Machine-learning estimates (not calculations)

1T-TaS$_2$/single-layer MoS$_2$ junction; ML-r2SCAN+rVV10; unrelaxed work of separation: 0.31 J/m²